Surrogate-model predictions for known or invented materials (not simulated directly).

Crystal, Symmetry, Theory, Lowest photon energy with direct absorption coefficient α_dir ≥ 1 μm⁻¹ [eV]
Cd4V2O9, P-42m, ML-r2SCAN shifted to the HSE06 gap, 4.1
CaPa2S6, C2/m, ML-r2SCAN+rVV10 shifted to the HSE06 gap, 3.0
CaCu7Re8O32, Amm2, ML-r2SCAN+U shifted to the HSE06 gap, 1.3
AgRb2SrCl5, C2/m, ML-r2SCAN+rVV10 shifted to the HSE06 gap, 4.9
Na2Sr4MoWO12, P2_1/m, ML-r2SCAN shifted to the HSE06 gap, 3.6
Li5(OH3)4(CO)6, P2_1/c, ML-r2SCAN+rVV10 shifted to the HSE06 gap, 4.9
hexagonal Gd(OH)3, -, ML-r2SCAN shifted to the HSE06 gap, 5.6
Sb2OS2, C2/m, ML-r2SCAN+rVV10 shifted to the HSE06 gap, 2.1